These calculated values have been blurred a little, so none is exact.

Method: approximate r2SCAN+rVV10; property: work of separation W_sep; structure: HfS2(0001) grown on rhombohedral Al2O3(0001); value: about 0.8 J/m².
Approximate HSE06 | the Fe-Sn pair (Fe_Ga–Sn_Ga) in GaN | complex binding energy for neutral pair from neutral constituents (positive if bound) | 1.3 eV
Using approximate r2SCAN (VASP, relaxed), we find that the change in electron Schottky barrier height for P-doped a-Ti0.33(Si,Ge)0.67/Si0.5Ge0.5 contact sample 3 (dopant on Si site 1, plane 3, coordination: 1 Ge + 3 Si) is -0.7 eV.
For the complex binding energy for C_O′ + W_Hf• -> (C_O–W_Hf)× (positive if bound) for C on O's site next to W on Hf's site in monoclinic HfO2 (P21/c) (remark: C_O–W_Hf can rearrange into a lower defect), the approximate HSE06 value is about 3.07 eV.
For vanadium migration by the interstitial mechanism in InGaZnO4 (P2/m, ordered crystalline, charge +4, unpaired electrons: 1) (remark: In r2SCAN a form with the displaced host atom further from the guest, or the host further rearranged, lies up to 0.4 eV below the lowest compact form), we find the approximate r2SCAN migration energy along [0 1 0] to be about 1.2 eV.
For amorphous LaTaO4 on 4H-SiC (remark: a learned potential made the glass), approximate r2SCAN with hybrid band edges gives the VBO (barrier for holes) as 2.21 eV.
Checked the approximate r2SCAN energy to transfer the dopant from the In0.5Ga0.5P interior to the interface for substitutional Ge on the Al, Ga or In site at the In0.5Al0.5P/In0.5Ga0.5P(001) heterointerface (1.55 x 10^14 cm^-2) and got about 0.05 eV.
